Within ML-r²SCAN, amorphous ZnAlSnOx (Zn:Al:Sn = 71:16:13) (remark: a learned potential made the glass) is found to have a static dielectric constant of 12.4.

Within ML-r²SCAN, LiBe2AgTe2Se (space group C2/c) is found to have an electronic permittivity of 6.70.

Within ML-r2SCAN+rVV10, ScTeI7 (space group P21/c) (remark: without LO-TO splitting) is found to have a top optical phonon of 225 cm-1.

Within ML-r2SCAN+rVV10 with HSE06 band edges, PtSe2(0001) on a hexagonal MoS2(0001) substrate (remark: this method failed a lab check) is found to have an electron barrier of 0.67 eV.

The (112) surface plane of RhNi2Tc2 (space group P4/mmm) was studied in ML-r²SCAN, where its work function equals 4.96 eV.

An Al-for-Zn substitution in ordered ZnTe0.25Se0.75 (space group I41/a) was studied in ML-HSE06 (remark: further charges may be stable), where its transition level above valence band (+1/0) equals 2.17 eV.

Within ML-r²SCAN, CaY3Ni4 (space group P4/mmm) is found to have a bulk modulus of 75 GPa.

Within ML-HSE06, Ca2La3YCd3Se11 (space group P-4) is found to have a predicted band gap of 2.47 eV.

Na2PbPuBr8 (space group P-1) was studied in ML-r2SCAN+rVV10, where its hole mass equals 2.10 m_e.

Hf4ZrBN (space group R-3m) was studied in ML-r²SCAN, where its plasma frequency equals 3.00 eV.

Within ML-HSE06, Rb2PuIrO6 (space group Fm-3m) is found to have a predicted band gap of 1.03 eV.

Co3(TaO4)2 (space group Cmc21) was studied in ML-r2SCAN+U, where its mean electron mass equals 4.3 m_e.

A F-for-S substitution in KNdS2 (space group R-3m) was studied in an ML model of the study of a defect (r2SCAN+rVV10, against HSE06's band edges, with one trapped carrier's self-interaction removed) (remark: further charges may be stable), where its defect's formation energy in mid-gap, under the growth that favours it equals -0.38 eV.

The (20-23) surface of BaSn3O4 (space group P-62c) was studied in ML-RPBE, where its adsorption energy of C by RPBE equals 4.32 eV.

Within ML-r2SCAN+rVV10, the (001) surface of Tl3NbTe4 (space group Pnma) is found to have a surface energy of 0.23 J/m2.

F-43m InAs(110) on P63/mmc TiSe(10-10) was studied in ML-r2SCAN+rVV10 (remark: this method failed a lab check), where its work of separation equals 0.78 J/m².

The (101) surface plane of La3Ge6N11 (space group P4bm) was studied in ML-r²SCAN, where its surface energy equals 1.58 J/m2.

A Ni-for-Zn substitution in ZnGaON (space group Pmc21) was studied in ML-HSE06 (remark: further charges may be stable), where its transition level above valence band (+1/0) equals 0.53 eV.

Pt with C in solid solution (400 K) was studied in ML-r²SCAN, where its free energy of segregation to grain boundaries equals -0.40 eV.

Within ML-r2SCAN+rVV10, ordered Si1.5Ge1.5Bi8 (space group I4/mmm) is found to have a predicted band gap of 0.00 eV.

Co2AlTe (space group I4/mmm) was studied in ML-r²SCAN, where its energy of formation equals -0.08 eV/atom.

LaMnInTe3 (space group Cmcm) (300 K) was studied in ML-r2SCAN+rVV10, where its isotopically pure lattice thermal conductivity equals 0.58 W/(m K).

TiSnNi14 (space group P4/mmm) was studied in ML-r²SCAN, where its predicted band gap equals 0.00 eV.

SrAg2GeS4 (space group R3c) was studied in ML-r²SCAN, where its hole mass equals 0.52 m_e.